Machine-learning estimates, not calculations

Pa(110)/PdGe(011) junction
functional: ML-estimated r2SCAN+rVV10
work per unit area to separate the interface into two free surfaces: 3.18 J m-2

P42/mnm IrO2(101) on Pc Ag2ZnSiO4(010)
functional: ML-estimated r2SCAN+rVV10
remark: this method failed a lab check: work of separation
work per unit area to separate the interface into two free surfaces: 1.49 J m-2

Au(111)/YbSi2(10-11) junction
functional: ML-estimated r2SCAN+rVV10
work per unit area to separate the interface into two free surfaces: 2.08 J m-2

C2/m CuAl(10-1) on P4/nmm PrOCl(001)
functional: ML-estimated r2SCAN+rVV10
remark: this method failed a lab check: work of separation
work per unit area to separate the interface into two free surfaces: 0.45 J m-2

BiGaO3(001)/Sr3V2O8(01-12) junction
functional: ML-estimated r2SCAN+rVV10
work per unit area to separate the interface into two free surfaces: 0.85 J m-2

Pm-3m CoAl(100) on Pm-3m ScRh3(100)
functional: ML-estimated r2SCAN+rVV10
work per unit area to separate the interface into two free surfaces: 6.2 J m-2

interface between Al(111) and CuAl2-structured Mo2B(101)
functional: ML-estimated r2SCAN+rVV10
remark: this method has passed no lab check, and failed one on pairs that react
reversible work per unit area to separate the interface into two free surfaces: 3.81 J m-2

C2/c Pd5B2(100) on Pnna BiNbO4(010)
functional: ML-estimated r2SCAN+rVV10
remark: this method failed a lab check: work of separation
work per unit area to separate the interface into two free surfaces: 1.39 J m-2